Approximate values from a learned model for real and hypothetical materials

compound  symmetry  case  theory  remark  result
Cr1 Ga1 Mg1 O4  Imma  -  ML-r²SCAN+U  -  hole mass 4 m_0
Ge2 P2 Sr1  P4_2mc  (110) surface  an ML model of the study of adsorption in HSE06 (starting from r²SCAN+U's structures)  -  HSE06 adsorption energy of H2O -0.9 eV
Ag2 Hg1 Mg3  P4/mmm  -  ML-r²SCAN+rVV10  -  predicted E_gap 0.0 eV
B1 La1 Y1  P6_3/mmc  (11-28) surface  ML-PBEsol  -  electron work function 2.8 eV
CoNi7Ga8  P-1  (001) surface  an ML model of the study of adsorption in HSE06+D4 (starting from r²SCAN's structures)  -  nitrogen adsorption energy E_ads at the HSE06-D4 level 0.5 eV
I4 La1 Na1  P2/m  at 300 K  ML-r²SCAN+rVV10  -  lattice thermal conductivity without isotope scattering 0.7 W/m-K
Al2 Au1 La1 Rh1  P4/nmm  -  ML-r2SCAN  -  plasma energy ħω_p 4.0 eV
Mg2 Rh4 Zn3  C2/m  -  ML-r2SCAN  -  K0 146 GPa
Bi1 Pd2 Sc1  Fm-3m  -  ML-r²SCAN+rVV10  -  predicted E_gap 0.0 eV
I4/mmm TiAl3(001) on Pnma Mg2SiO4(010)  -  -  ML-r²SCAN+rVV10  this method failed a lab check  work of separation 1.4 J m-2
interface of LaAlO3 with CaZrO3, coherently strained to (001)-oriented KNb0.25Sb0.75O3  -  -  an ML model of a dielectric-dependent hybrid with spin–orbit coupling  this method failed a lab check  VBM of LaAlO3 relative to CaZrO3 0.5 eV
Se1 Te4 Zn5  P3m1  -  an ML model of an optimally tuned hybrid with spin-orbit coupling  -  predicted E_gap 1.7 eV
CaSi2B6Se14  Cc  -  ML-r²SCAN+rVV10  -  directionally averaged lattice thermal conductivity κl at 300 K for a monoisotopic composition (Peierls–Boltzmann equation, r2SCAN) 1.0 W/m-K
Al2RuO6  P-31m  neutral O vacancy, O-rich  ML-PBEsol  -  ΔEf 1.5 eV
As2 Ba4 In2 Sc2 Se13  P4/mmm  -  ML-r2SCAN  -  electronic part of the relative permittivity (εel) 9
Rh1 Sr1 Ti1  F-43m  (110) surface  ML-r2SCAN  -  surface energy 0.7 J m-2